MnCaSiS₄ in C2/c, monoclinic | ML-HSE | predicted band gap Eg: 3.24 eV